Estimates, from a fitted model

Table. ML-estimated thermal conductivity [W m⁻¹ K⁻¹].
calcium indium phosphide Ca3InP3: 2.3
cubic cadmium silicide Cd2Si (No. 225): 10
AgMgP: 2.0
Zr1.12Ir0.882Rh0.098P0.9 (F-43m): 4.0
palladium nickel oxide PdNiO: 21
Eu(InO2)3 (C2/c): 5.3
CaGeN2: 13
magnesium erbium iron oxide Mg4ErFe3O10: 5.0
TlBi0.35Sb0.65Te2: 0.79
LaTbVGaO7: 1.9
lithium palladium vanadium sulfide LiPdVS4: 2.2
OF: 2.3
thallium tungsten chloride Tl4W3Cl: 8
tetragonal PrSbTe2O (No. 129): 1.1
cobalt copper titanium sulfide Co0.2Cu0.05TiS2: 1.5
holmium nickel telluride Ho6NiTe2: 2.7